Rough figures, taken from calculations and perturbed at random

bixbyite In2O3 (space group Ia-3), Al on In's site next to Mg on In's site by approximate HSE06 → (0/-1) charge transition level above the VBM 0.97 eV
cubic diamond (C), pair made of a substitutional Mg impurity and a substitutional Sn impurity by approximate HSE06 → (+2/+1) charge transition level above the VBM 0.14 eV
α-Al2O3 (space group R-3c), pair made of a Hf-for-Al substitution and a La-for-Al substitution by approximate HSE06 → (0/-1) charge transition level above the VBM 7.14 eV
monoclinic HfO2 (space group P21/c), pair made of a W-for-Hf substitution and an O self-interstitial by approximate HSE06 (remark: W_Hf–O_i(-2) is lower with its parts further apart) → (-1/-2) charge transition level above the VBM 4.46 eV
h-BN (space group P63/mmc), B on N's site next to Be on B's site by approximate HSE06 (remark: B_N–Be_B(+3) may not be converged; B_N–Be_B(+1) may not be converged) → (+3/+1) charge transition level above the VBM 1.19 eV
InGaZnO4 (space group P2/m), pair made of a Mg-for-Zn substitution and an O self-interstitial, ordered mixed crystal by approximate HSE06 → (+2/+1) charge transition level above the VBM 0.18 eV
wurtzite AlN (space group P63mc), Li on Al's site next to Ti on Al's site by approximate HSE06 → (-1/-2) charge transition level above the VBM 4.8 eV
monoclinic ZrO2, pair made of a N-for-O substitution and a Nb-for-Zr substitution by approximate HSE06 (remark: N_O–Nb_Zr(+5) may not be converged) → (+5/+3) charge transition level above the VBM 1.27 eV